Rough figures, taken from calculations and perturbed at random

{"formula": "ordered ferroelectric ZrHfO4", "case": "interstitial H (H_i) diffusion, singly negative", "xc": "approximate r2SCAN", "migration barrier (along [0 0 1]) [eV]": 0.69}
{"formula": "cubic Y2O3", "case": "nearest-neighbor H_i–O_i pair", "xc": "approximate HSE06", "binding energy (positive if they attract) (H_i(-1) + O_i(-2) → H_i–O_i(-3)) [eV]": -0.27}
{"formula": "CuAu-I ordered GaInAs2", "case": "nearest-neighbor Zn_Ga–V_As pair, chemically ordered alloy", "xc": "approximate HSE06", "binding energy (positive if they attract) (Zn_Ga(-1) + v_As(+1) + 2 h⁺ → Zn_Ga–v_As(+2)) [eV]": 1.01}
{"formula": "GeO2", "sg": "P42/mnm", "case": "Ag migration by the interstitial mechanism, rutile, charge +2, unpaired electrons: 1", "xc": "approximate r2SCAN", "migration barrier (along [0 0 1]) [eV]": 0.04}
{"formula": "alpha-Al2O3", "sg": "R-3c", "case": "nearest-neighbor Ga_Al–O_i pair", "xc": "approximate HSE06", "transition level above valence band (+1/0) [eV]": 1.69}
{"formula": "zinc-blende GaP", "sg": "F-43m", "case": "nearest-neighbor Te_P–Te_P pair", "xc": "approximate HSE06", "remark": "the host may rearrange around Te_P–Te_P(0)", "transition level above valence band (+2/0) [eV]": 2.41}
{"formula": "3C-SiC", "case": "interstitial H (H_i) diffusion, singly negative", "xc": "approximate r2SCAN", "remark": "The final single points moved r2SCAN's barrier by -0.21 eV, so it depends on the k-points, or on which electronic state a run finds; At the lowest form or the saddle a carrier is only weakly bound, and spreads over much of the supercell", "migration barrier (in all three dimensions) [eV]": 1.3}
{"formula": "c-In2O3", "case": "nearest-neighbor Ga_In–Zn_In pair", "xc": "approximate HSE06", "transition level above valence band (0/-1) [eV]": 1.24}
{"formula": "zinc-blende ZnTe", "case": "interstitial O (O_i) diffusion, doubly negative", "xc": "approximate HSE06", "migration barrier (in all three dimensions) [eV]": 1.77}
{"formula": "zircon-type HfSiO4", "case": "nearest-neighbor La_Hf–V_O pair", "xc": "approximate HSE06", "transition level above valence band (+2/+1) [eV]": 0.51}
{"formula": "wurtzite ZnO", "sg": "P63mc", "case": "nearest-neighbor N_O–V_O pair", "xc": "approximate HSE06", "binding energy (positive if they attract) (between neutral defects) [eV]": 0.86}
{"formula": "zinc-blende GaAs", "sg": "F-43m", "case": "B on Ga's site next to Ga on As's site", "xc": "approximate HSE06", "remark": "B_Ga–Ga_As can rearrange into a lower defect", "transition level above valence band (+1/0) [eV]": 0.51}
{"formula": "ZrSiO4", "sg": "I41/amd", "case": "nearest-neighbor P_Si–V_O pair", "xc": "approximate HSE06", "binding energy (positive if they attract) (between neutral defects) [eV]": 1.18}
{"formula": "2H-WS2", "case": "nearest-neighbor C_S–V_W pair", "xc": "approximate HSE06", "transition level above valence band (-1/-2) [eV]": 1.35}
{"formula": "wurtzite AlN", "sg": "P63mc", "case": "nearest-neighbor Be_Al–Mg_Al pair", "xc": "approximate HSE06", "binding energy (positive if they attract) (Be_Al(0) + Mg_Al(0) → Be_Al–Mg_Al(0)) [eV]": -0.13}
{"formula": "β-Ga2O3", "case": "nearest-neighbor Li_Ga–Sn_Ga pair", "xc": "approximate HSE06", "transition level above valence band (+1/0) [eV]": 0.98}
{"formula": "rhombohedral AlLaO3", "case": "nearest-neighbor Ca_La–V_La pair", "xc": "approximate HSE06", "remark": "the host may rearrange around Ca_La–v_La(+1); a lower state of Ca_La–v_La(+1) may be missing; the host may rearrange around Ca_La–v_La(0)", "transition level above valence band (+1/0) [eV]": 0.83}
{"formula": "alpha-quartz SiO2", "sg": "P3221", "case": "nearest-neighbor C_Si–N_O pair", "xc": "approximate HSE06", "transition level below conduction band (0/-1) [eV]": 3.76}
{"formula": "HfO2", "sg": "Pca21", "case": "Al on Hf's site next to Zr on Hf's site", "xc": "approximate HSE06", "binding energy (positive if they attract) (Al_Hf(0) + Zr_Hf(0) → Al_Hf–Zr_Hf(0)) [eV]": 0.06}
{"formula": "diamond cubic Si", "sg": "Fd-3m", "case": "nearest-neighbor Sb_Si–Ni_i pair", "xc": "approximate HSE06", "binding energy (positive if they attract) (between neutral defects) [eV]": -0.41}
{"formula": "diamond-cubic Ge", "sg": "Fd-3m", "case": "Ga on Ge's site next to In on Ge's site", "xc": "approximate HSE06", "binding energy (positive if they attract) (Ga_Ge(-1) + In_Ge(-1) + 2 h⁺ → Ga_Ge–In_Ge(0)) [eV]": -0.14}
{"formula": "zinc-blende AlAs", "sg": "F-43m", "case": "Si on Al's site next to interstitial H", "xc": "approximate HSE06", "binding energy (positive if they attract) (Si_Al(+1) + H_i(-1) → Si_Al–H_i(0)) [eV]": 0.64}
{"formula": "cubic diamond (C)", "case": "nearest-neighbor O_C–S_C pair", "xc": "approximate HSE06", "transition level below conduction band (+2/+1) [eV]": 4.17}
{"formula": "zinc-blende SiGe", "case": "nearest-neighbor As_Si–Sn_Ge pair, chemically ordered alloy", "xc": "approximate HSE06", "remark": "As_Si–Sn_Ge(+1) can rearrange into a lower defect; Sn_Ge(0) can rearrange into a lower defect", "binding energy (positive if they attract) (between neutral defects) [eV]": -0.2}
{"formula": "β-Si3N4", "case": "nearest-neighbor V_Si–O_i pair", "xc": "approximate HSE06", "remark": "v_Si–O_i(-1) can rearrange into a lower defect; v_Si–O_i can rearrange into a lower defect; v_Si can rearrange into a lower defect", "binding energy (positive if they attract) (v_Si(-1) + O_i(0) → v_Si–O_i(-1)) [eV]": 1.58}
{"formula": "cubic ZnSe", "case": "nearest-neighbor V_Se–V_Se pair", "xc": "approximate HSE06", "binding energy (positive if they attract) (Fermi level at mid-gap) [eV]": 0.3}
{"formula": "monoclinic ZrO2", "case": "nearest-neighbor Mg_Zr–H_i pair", "xc": "approximate HSE06", "transition level below conduction band (-1/-3) [eV]": 0.37}
{"formula": "ZnGaInO4", "sg": "P2/m", "case": "nearest-neighbor Al_Ga–V_Zn pair, chemically ordered alloy", "xc": "approximate HSE06", "remark": "the host may rearrange around Al_Ga–v_Zn(+1); a lower state of Al_Ga–v_Zn(+1) may be missing; Al_Ga–v_Zn can rearrange into a lower defect", "transition level above valence band (+1/-2) [eV]": 1.22}
{"formula": "bcc Ta", "case": "diffusion of the Co_Ta-V_Ta complex", "xc": "approximate r2SCAN", "migration barrier (in all three dimensions) [eV]": 1.92}